Surrogate-model predictions

formula & functional & remark & W$_{sep}$ [J m-2] \\
\hline
Pm-3m TbMg(110) on Cmcm CrB(111) & ML-r²SCAN+rVV10 & - & 3.03 \\
cubic LaCd(111)/hexagonal ZrNi$_{3}$(0001) junction & ML-r²SCAN+rVV10 & - & 3.27 \\
CsCl-type YbIn(100)/rhombohedral KLaS$_{2}$(10$\bar{1}$1) junction & ML-r²SCAN+rVV10 & this method failed a lab check: work of separation & 0.79 \\
AgMg(110) on AlN(10−10) (wurtzite structure) & ML-r²SCAN+rVV10 & this method failed its lab check & 1.76 \\
cubic NbC(100)/fluorite-type NiSi$_{2}$(110) junction & ML-r²SCAN+rVV10 & - & 1.75 \\
tetragonal TiH$_{2}$(101)/cubic TiW(100) [bcc (100)] junction & ML-r²SCAN+rVV10 & - & 3.02 \\
Pnma ZrPtGe(100) on P21/c Pd7Se2(10-1) & ML-r²SCAN+rVV10 & - & 4.21 \\
Pbam PbZrO3(001) on F-43m VFeSb(100) & ML-r²SCAN+rVV10 & - & 1.69 \\
Pnma BaCu2S2(001) on P-3m1 SrMg2Bi2(0001) & ML-r²SCAN+rVV10 & - & 1.18 \\
hexagonal KSnAs(10$\bar{1}$0)/hexagonal BaAgP(10$\bar{1}$0) junction & ML-r²SCAN+rVV10 & - & 0.68 \\
I4/mmm VNi3(112) on Cmcm Gd3NbO7(111) & ML-r²SCAN+rVV10 & this method failed a lab check: work of separation & 2.18 \\
tetragonal SrNb$_{4}$O$_{6}$(001)/rhombohedral CsGeI$_{3}$(11$\bar{2}$0) junction & ML-r²SCAN+rVV10 & this method failed a lab check: work of separation & 0.66 \\
F-43m GaAs(100) on I4/mmm Ba2ZnN2(001) & ML-r²SCAN+rVV10 & - & 1.5 \\
Ce(001)/rhombohedral trifluoride-structured AlF$_{3}$(10$\bar{1}$0) interface & ML-r²SCAN+rVV10 & this method failed a lab check: a work of adhesion's change between two substrates & 1.47 \\
In(101)/thortveitite-structured Y$_{2}$Si$_{2}$O$_{7}$(110) interface & ML-r²SCAN+rVV10 & this method failed a lab check: a work of adhesion's change between two substrates & 0.53 \\
I41/amd Sn(100) on Fm-3m TiN(100) & ML-r²SCAN+rVV10 & - & 0.98 \\
η′-Cu$_{6}$Sn$_{5}$(001)/trigonal CaZn$_{2}$P$_{2}$(0001) junction & ML-r²SCAN+rVV10 & this method failed a lab check: work of separation & 1.11 \\
rhombohedral Bi$_{2}$Te$_{2}$Se(0001)/trigonal Li$_{2}$CeP$_{2}$(10$\bar{1}$1) junction & ML-r²SCAN+rVV10 & - & 0.39 \\
tetragonal SmSF(001)/cubic GaSb(100) junction & ML-r²SCAN+rVV10 & - & 0.36 \\
Fm-3m NdSe(100) on Pm-3m RbGeI3(100) & ML-r²SCAN+rVV10 & this method failed a lab check: work of separation & 0.68 \\
orthorhombic NiGe(001)/tetragonal MgH$_{2}$(100) junction & ML-r²SCAN+rVV10 & this method failed a lab check: work of separation & 1.17 \\
tetragonal CuMnAs(001)/cubic SrHg(110) junction & ML-r²SCAN+rVV10 & - & 2.12 \\
tetragonal FePt(101)/rhombohedral MoB$_{2}$(01$\bar{1}$2) junction & ML-r²SCAN+rVV10 & - & 3.1 \\
Fm-3m PbSe(100) on Cmce P(010) & ML-r²SCAN+rVV10 & - & 0.4 \\
hexagonal Tm(0001)/hexagonal MgTe(10$\bar{1}$0) junction & ML-r²SCAN+rVV10 & this method failed a lab check: work of separation & 1.25 \\
Fm-3m Co(100) on Cmcm SrSn(010) & ML-r²SCAN+rVV10 & - & 1.66 \\
cubic ZrRh$_{3}$(111)/hexagonal TaSi$_{2}$(0001) junction & ML-r²SCAN+rVV10 & - & 5.14 \\
P6/mmm LaCu2(10-11) on Fm-3m TiC(100) & ML-r²SCAN+rVV10 & - & 2.22 \\
B2 HoMg(110)/L12 VRh$_{3}$(111) junction & ML-r²SCAN+rVV10 & - & 3.66 \\
Fm-3m TbTe(100) on I4/mmm SrGa4(112) & ML-r²SCAN+rVV10 & - & 1.06 \\
Fm-3m YH2(110) on Cmce Bi2TeO6(010) & ML-r²SCAN+rVV10 & this method failed a lab check: work of separation & 3.47 \\
Pnna GeAsSe(001) on I41/a ZrGeO4(001) & ML-r²SCAN+rVV10 & - & 0.41 \\